{"compound": "amorphous Te76Sb10Co10S4", "method": "ML-r2SCAN meta-GGA", "remark": "a learned potential made the glass", "DC dielectric constant": 36.0}
{"compound": "amorphous Hf0.68Y0.17La0.15O0.9N0.63", "method": "ML-r²SCAN+rVV10", "remark": "a learned potential made the glass", "modulus of elasticity in tension [GPa]": 131}